Within ML-r2SCAN, the (0 1 -2) face of triclinic C13H10Cl2O3S (P-1, #2) is found to have a surface energy per unit area of 0.05 J/m2.